Estimates, from a fitted model

# ML-estimated formation enthalpy per atom [eV/atom]; ML-estimated total thermal conductivity [W m⁻¹ K⁻¹]; ML-estimated highest zone-centre phonon frequency [wavenumbers]; ML-estimated atomic volume Ω [Å³]
Si3Au | 0.01 15 440 18.16
Zr5Mg3 | -0.06 15 270 23.0
GdIr3 | -0.56 11 230 17.29
HoInO3 | -2.93 10 620 13.90
LaCuH4 [P6/mmm] | -0.43 5.7 1600 10.51
LaBr | -1.60 18 130 29.1
MnPt5 | -0.23 34 210 14.99
Si3S5 | -0.78 6.5 630 23.8
TbFO | -4.21 5.0 490 13.45
Cu2BrO4 | -0.44 2.1 770 13.75
RbTbO2 | -2.99 3.2 460 17.32
TaBr2N [Pnma] | -1.04 2.8 810 24.5
La2Ga | -0.47 4.1 140 30.5
NaPdF3 | -2.13 2.8 490 13.32
Li3HSe4 | -0.74 1.3 1400 20.7
NiS4Se [Cmcm] | -0.21 3.8 480 20.3